Surrogate-model predictions

Compound, Method, Remark, Ideal work of separation [J/m²]
ZrSi(010)/ScNiBi(100) junction, surrogate r2SCAN+rVV10, this method failed a lab check: work of separation, 2.4
Cu2CdGeSe4(001)/LaYO3(100) junction, surrogate r2SCAN+rVV10, -, 0.77
PbSe(111)/CaCd2As2(0001) junction, surrogate r2SCAN+rVV10, -, 0.65
Im-3m Ta(110) on P63/mmc BaNiO3(10-10), surrogate r2SCAN+rVV10, this method failed a lab check: work of separation, 2.58
TiSi(001)/Cu6Sn5(001) junction, surrogate r2SCAN+rVV10, -, 2.37
ScTaO4(110)/SiO2(001) (P41212) junction, surrogate r2SCAN+rVV10, -, 2.16
Ni(100)/AgCu2PS4(010) junction, surrogate r2SCAN+rVV10, this method failed a lab check: work of separation, 2.36
C2/m TaAs2(20-1) on Fm-3m AgCl(100), surrogate r2SCAN+rVV10, this method failed a lab check: work of separation, 0.87
Nb4AlC3(0001)/Ti2C(111) junction, surrogate r2SCAN+rVV10, -, 5.62
film of Co(0001) on Si-ended Mo5Si3(110), surrogate r2SCAN+rVV10, "this method has passed no lab check, and failed one on pairs that react", 4.25
VTc(110)/trigonal SiO2(10-10) junction, surrogate r2SCAN+rVV10, this method failed a lab check: work of separation, 3.15
YGe(001)/MgO2H2(0001) junction, surrogate r2SCAN+rVV10, this method failed a lab check: work of separation, 0.83
PdTe(10-10)/TbN(100) junction, surrogate r2SCAN+rVV10, this method failed a lab check: work of separation, 0.86
P42/mnm IrO2(101) on Pm-3m TmIn3(111), surrogate r2SCAN+rVV10, -, 2.83
NbP(103)/BaS(100) junction, surrogate r2SCAN+rVV10, this method failed a lab check: work of separation, 0.64
film of La(001) on ThO2(110), surrogate r2SCAN+rVV10, this method failed a lab check: a work of adhesion's change between two substrates, 1.5